Estimated by a model fitted to DFT

| Formula | Theory | Remark | Work of separation W_sep [J/m²] |
|---|---|---|---|
| NbC(100) [Fm-3m] grown on Bi(0001) [R-3m] | ML-r2SCAN+rVV10 | - | 0.7 |
| P21/c MoO2(010) on Fm-3m YSe(100) | ML-r2SCAN+rVV10 | - | 1.9 |
| Th(100) [Fm-3m] grown on SrY2O4(001) [Pnma] | ML-r2SCAN+rVV10 | this method failed a lab check: work of separation | 1.4 |
| GeTe(100) [Fm-3m] grown on As2Se3(010) [P21/c] | ML-r2SCAN+rVV10 | - | 0.3 |
| PtSn2(110) [Fm-3m] grown on Pt5Se4(001) [P21/c] | ML-r2SCAN+rVV10 | - | 1.3 |
| Pm-3n Mo3Ga(110) on P63/mmc Re(10-10) | ML-r2SCAN+rVV10 | - | 5.2 |
| WN(10-10) [P-6m2] grown on Cu2S(101) [P43212] | ML-r2SCAN+rVV10 | this method failed a lab check: work of separation | 0.7 |
| Pd2Si(10-10) [P-62m] grown on ZrGeO4(112) [I41/a] | ML-r2SCAN+rVV10 | this method failed a lab check: work of separation | 2.1 |
| Ti3Al(20-21) [P63/mmc] grown on CuGaSe2(103) [I-42d] | ML-r2SCAN+rVV10 | this method failed a lab check: work of separation | 2.8 |
| Pm-3n Mo3Ga(100) on I4/mmm Mn2Au(001) | ML-r2SCAN+rVV10 | - | 3.9 |
| Mo(100) [Im-3m] grown on SiO2(001) [P41212] | ML-r2SCAN+rVV10 | this method failed a lab check: work of separation | 2.5 |
| Fe(100) [Im-3m] grown on PtGeSe(010) [Pca21] | ML-r2SCAN+rVV10 | this method failed a lab check: work of separation | 1.9 |